Neither calculated nor measured, every value below is a machine-learned model's estimate of what the named method would find. Some random noise has been added.

The ML-r2SCAN relaxed separation energy per unit area for a film of Pb(111) on AlPO4(10-12) (berlinite structure) with Cl at a coverage of 0.77 ML at the interface (remark: not checked against measurements) is 0.2 J/m².
The predicted relaxed work of adhesion for the TiAl(101)/X1 oxyorthosilicate-type La2SiO5(-101) interface with a sheet density of 9.7e14 H atoms per cm² (remark: this method failed a lab check: a work of adhesion's change between two substrates), using ML-r2SCAN+rVV10, is about 0.84 J/m².
Here the relaxed work of adhesion for the Re(0001)-on-MoO2(010) (tugarinovite structure) interface carrying F at a coverage of 0.54 ML (remark: this method has passed no lab check, and failed one on pairs that react) is given by ML-r2SCAN+rVV10 as about 2.2 J/m².
For In(101) on Al-ended aluminium diboride-type AlB2(0001) with 1.29 ML of F between them (remark: this method has passed no lab check, and failed one on pairs that react), ML-r2SCAN+rVV10 gives the work of separation after relaxation as about 0.68 J/m2.
ML-r2SCAN+rVV10 relaxed separation energy per unit area for Sr-ended cubic perovskite-type SrVO3(001) coated with Au(111), with 3.4e14 atoms/cm² of N at the boundary (remark: this method has passed no lab check, and failed one on pairs that react): 1.5 J/m².
What does ML-r2SCAN+rVV10 give for the work of separation after relaxation of the Mo(110)/Si-ended CoSi(111) (FeSi structure) junction incorporating H at 0.29 monolayer coverage (remark: this method has passed no lab check, and failed one on pairs that react)? 3.92 J/m².
Entry for the Cu(111)/corundum-type In2O3(01-12) interface after the addition of a sheet density of 8.7e14 Cr atoms per cm² (remark: not checked against measurements): ML-r2SCAN work of separation = 2.07 J/m2.
The entry for Tl(0001) bonded to Ti-ended Ti2AlN(0001) (211 MAX structure) with Cl at a dose of 1.3e15 cm^-2 in between (remark: not checked against measurements) records the ML-r2SCAN separation energy per unit area (after relaxation, impurity kept on the side that minimizes the energy) as 0.3 J/m2.
The entry for the interface between Mo(110) and Mo-ended cubic perovskite-type SrMoO3(001) containing 1.3e15 S atoms per square centimetre (remark: this method has passed no lab check, and failed one on pairs that react) records the ML-r2SCAN+rVV10 work of separation (relaxed separated slabs minus the joined interface, per unit area, with the impurity on its preferred side) as 1.4 J/m2.
ML-r2SCAN | the Cr(110)/rock salt-type NaF(001) boundary decorated with an amount of S equivalent to 0.40 ML (remark: not checked against measurements) | relaxed separation energy per unit area | 0.12 J/m2
For a system consisting of Bi2O3(-101) (bismite structure) covered first with an amount of B equivalent to 1/4 ML and then with Ni(111) (remark: this method failed a lab check: a work of adhesion's change between two substrates), the ML-r2SCAN+rVV10 interfacial work of separation (both surfaces relaxed, impurity retained by the one that binds it more strongly) is 1.7 J/m2.
